Task: estimate the ML-DFT-r2SCAN result for Zr4TiSi3 [I4/mcm].
Answer: cohesive energy 6.08 eV/atom

Q: What does ML-r2SCAN+rVV10 give for Fm-3m PtIn2(111) on Fm-3m TiC(100)?
A: The contact potential is -0.44 eV.

Task: estimate the ML-DFT-r2SCAN result for Dy4Ti2O3N3 [P-3m1].
Answer: volume 12.7 Å³ per atom

Task: estimate the ML-DFT-r2SCAN result for Bi3Ru3O11 [Pmma].
Answer: size of the spin polarisation at Fermi level 0.3 %

Task: estimate the ML-DFT-r2SCAN result for CaLa2In3 [P63/mmc].
Answer: absorption of a small sphere in water (700 to 1350 nm) 4.65 μm²/μm³

Task: estimate the ML-DFT-HSE06 result for Y16N7GeS8 [P-1].
Answer: density 5.25 g/cm³

Task: estimate the ML-DFT-r2SCAN result for KRb3Ga4Se6 [C2/m].
Answer: r2SCAN gap without the coupling 1.82 eV

Task: estimate the ML-DFT-r2SCAN result for Ru2IrAu2 [I4/mmm].
Answer: size of the spin polarisation at Fermi level 1.8 %